# Output of a DFT surrogate for possibly hypothetical materials (not calculations)

Formula & Symmetry & Theory & Remark & Predicted band gap [eV] \\
\hline
monoclinic CsRbK$_{2}$OBr$_{2}$ & P2$_{1}$, monoclinic & ML-r2SCAN+rVV10 & - & 1.6 \\
Sm2AlGe3 & Pnma & ML-r²SCAN & 4f levels left out & 0.0 \\
orthorhombic Si$_{4}$IrW$_{3}$O$_{16}$ & Cmmm, orthorhombic & ML-r2SCAN+rVV10 & - & 0.0 \\
orthorhombic Sr$_{2}$GaSbS$_{5}$ & Pnma, orthorhombic & ML-r2SCAN+rVV10 & - & 2.4 \\